Estimates, from a fitted model

# ML-estimated energy gap [electronvolts]; ML-estimated bulk modulus [GPa]; ML-estimated melting point [K]; ML-estimated coefficient of linear thermal expansion [10⁻⁶/K]; ML-estimated Debye characteristic temperature [K]
Cu0.05Zn0.95O, 3.13, 140, 1964, 5.4, 415
Al30CdTe46, 2.03, 28.8, 1188, 10.0, 198
Cu2O0.9N0.1, 2.33, 110, 1431, 0.5, 181
CrGaB2P6, 0.76, 101, 1284, 8.1, 519
I6In9N5, 1.44, 40.8, 944, 17.0, 181
HgH4C2IN5, 3.01, 15.0, 517, 27.6, 172
CdEuS4Sn, 2.22, 43.5, 1256, 10.8, 223
ClLaSe (P4/nmm), 2.51, 63, 1608, 16.0, 265
K3Fe0.94Mg0.06S3, 1.63, 22.7, 1029, 27.1, 230
KCeZr2O6, 3.06, 137, 2307, 8.3, 503
YbSiAgS4 (P21/c), 2.22, 55, 1345, 10.1, 244
Bi3ClS8Sr4, 1.36, 46.3, 1368, 17.5, 237
Sr0.1Ca0.9Br2O6, 5.38, 30.0, 741, 33.1, 278
NaSc0.7Bi0.3Se2, 1.41, 44.0, 1344, 18.7, 245
Tl0.9Cu0.1AsSe2, 1.25, 22.6, 667, 18.4, 149
Sr3Pr2B6Se15 (Ia-3), 2.25, 37.6, 1186, 14.0, 212
Ag0.75Ca2.25GaO3S, 2.90, 95, 1691, 13.7, 397
NH6SnBC2Cl2, 4.16, 11.5, 420, 27.2, 217
LiS2Y, 3.60, 50.0, 1798, 17.0, 353
Zr0.24Ti0.76Se2, 0.12, 39.8, 1381, 16.2, 230
AsO2Tl, 2.82, 24.2, 763, 20.5, 185
CaV6O11, 0.37, 203, 1917, 11.2, 623
H2.7F0.3B6ClO10, 7.26, 48.6, 805, 19.1, 536
Gd0.9Eu0.1H3O3 (P63/m), 5.62, 70, 948, 15.3, 382
CsMnBiTeS2, 0.91, 24.2, 1097, 18.8, 162
AuBa3ClO4, 2.65, 63, 1623, 15.3, 230
I3PtTl, 1.19, 18.0, 728, 27.1, 107
LiFe3(BrO2)2, 1.99, 46.0, 1133, 15.3, 288
Mn0.4Ni0.6In2PbS5, 1.30, 53, 1205, 12.9, 231
Rb2MnNb1.2Ta0.8Se11, 1.15, 20.5, 1039, 21.5, 158
GaRbSe2, 2.71, 23.8, 1065, 23.5, 174
CsNa2As (Fm-3m), 0.77, 21.2, 870, 35.2, 173